1. Ag2HfCa (space group P4/mmm): ML-DFT-r2SCAN D(EF) with spin-orbit interaction 0.68 per eV per atom
2. GaPt2LaGe (space group P4/nmm): ML-DFT-r2SCAN D(EF) with spin-orbit interaction 0.565 per eV per atom